Estimated by a model fitted to DFT

According to ML-predicted r2SCAN+rVV10, Fd-3m Ge(100) on Pm-3m KMgF3(110) has a work per unit area to separate the interface into two free surfaces of 0.55 J/m2.

At the ML-predicted r2SCAN+rVV10 level, Pnma IrSi (101) on top of Fm-3m Pb (111) shows a work per unit area to separate the interface into two free surfaces of 1.75 J/m2.

According to ML-predicted r2SCAN+rVV10, the PdCoO2(01-15)/K2PtCl4(001) interface (remark: this method failed a lab check: work of separation) has a work per unit area to separate the interface into two free surfaces of 0.8 J/m2.

At the ML-predicted r2SCAN+rVV10 level, the interface between Al$_{3}$Sc (111) and lithium niobate-structured LiTaO$_{3}$ (10−10) (remark: this method failed a lab check: a work of adhesion's change between two substrates) shows a reversible work per unit area to separate the interface into two free surfaces of 1.28 J/m2.

At the ML-predicted r2SCAN+rVV10 level, Pm-3m TmTl (111) on top of P-3m1 MgBe$_{2}$N$_{2}$ (0001) (remark: this method failed a lab check: work of separation) shows a work per unit area to separate the interface into two free surfaces of 1.15 J/m2.

At the ML-predicted r2SCAN+rVV10 level, Fm-3m CsF (100) on top of R-3m KNdS$_{2}$ (10-11) shows a work per unit area to separate the interface into two free surfaces of 0.36 J/m2.

According to ML-predicted r2SCAN+rVV10, Fm-3m TaC (100) on top of P6$_{3}$/mmc Pr (0001) has a work per unit area to separate the interface into two free surfaces of 2.39 J/m2.

According to ML-predicted r2SCAN+rVV10, Fm-3m DyH$_{2}$ (110) on top of P2/c ScNbO$_{4}$ (110) (remark: this method failed a lab check: work of separation) has a work per unit area to separate the interface into two free surfaces of 2.16 J/m2.

According to ML-predicted r2SCAN+rVV10, P6/mmm YCu$_{5}$ (10-10) on top of I-42m NiSi$_{3}$P$_{4}$ (101) (remark: this method failed a lab check: work of separation) has a work per unit area to separate the interface into two free surfaces of 2.92 J/m2.

At the ML-predicted r2SCAN+rVV10 level, Cmcm SrSn(010) on P-43m Cu3TaSe4(110) (remark: this method failed a lab check: work of separation) shows a work per unit area to separate the interface into two free surfaces of 1.02 J/m2.

At the ML-predicted r2SCAN+rVV10 level, Fm-3m Ni(100) on P63/mmc BaNiO3(11-20) (remark: this method failed a lab check: work of separation) shows a work per unit area to separate the interface into two free surfaces of 2 J/m2.

At the ML-predicted r2SCAN+rVV10 level, Pnma Cr3C2(001) on P63/mmc Lu(10-10) shows a work per unit area to separate the interface into two free surfaces of 4.14 J/m2.

According to ML-predicted r2SCAN+rVV10, I4/m Nb$_{5}$Te$_{4}$ (100) on top of Pm-3m YB$_{6}$ (111) has a work per unit area to separate the interface into two free surfaces of 0.4 J/m2.

According to ML-predicted r2SCAN+rVV10, Fm-3m Yb (100) on top of P6$_{3}$mc MoN (10-10) has a work per unit area to separate the interface into two free surfaces of 2.37 J/m2.

At the ML-predicted r2SCAN+rVV10 level, P6/mmm MgB2(10-10) on P-4m2 AlInAs2(001) [zincblende (100)] (remark: this method failed a lab check: work of separation) shows a work per unit area to separate the interface into two free surfaces of 1.54 J/m2.

At the ML-predicted r2SCAN+rVV10 level, Pm-3m SrTiO$_{3}$ (100) on top of P-3m1 MgBe$_{2}$N$_{2}$ (10-11) shows a work per unit area to separate the interface into two free surfaces of 1.04 J/m2.

According to ML-predicted r2SCAN+rVV10, Pm-3m RuAl (100) on top of Fm-3m Au (111) has a work per unit area to separate the interface into two free surfaces of 3.37 J/m2.

According to ML-predicted r2SCAN+rVV10, Fm-3m ErAs (100) on top of Pnma Ru$_{4}$Si$_{3}$ (001) has a work per unit area to separate the interface into two free surfaces of 2.33 J/m2.

According to ML-predicted r2SCAN+rVV10, Fm-3m Pt (100) on top of P4/mbm Hf$_{3}$Ge$_{2}$ (111) has a work per unit area to separate the interface into two free surfaces of 5.73 J/m2.

At the ML-predicted r2SCAN+rVV10 level, R-3m Y2C(0001) on P3121 AlPO4(0001) (remark: this method failed a lab check: work of separation) shows a work per unit area to separate the interface into two free surfaces of 2.38 J/m2.

At the ML-predicted r2SCAN+rVV10 level, C2/m Ni3Sn4(001) on Pm-3m ErMg(100) shows a work per unit area to separate the interface into two free surfaces of 2.77 J/m2.

According to ML-predicted r2SCAN+rVV10, Pnma Pt$_{2}$Ge$_{3}$ (100) on top of I-42d AgAlTe$_{2}$ (101) (remark: this method failed a lab check: work of separation) has a work per unit area to separate the interface into two free surfaces of 1.25 J/m2.

According to ML-predicted r2SCAN+rVV10, I4/mcm Ta$_{2}$B (101) on top of Fm-3m Mg$_{2}$Ge (110) (remark: this method failed a lab check: work of separation) has a work per unit area to separate the interface into two free surfaces of 2.63 J/m2.

According to ML-predicted r2SCAN+rVV10, I4$_{1}$/amd Sn (110) on top of I4$_{1}$/amd ZrSiO$_{4}$ (100) (remark: this method failed a lab check: work of separation) has a work per unit area to separate the interface into two free surfaces of 0.59 J/m2.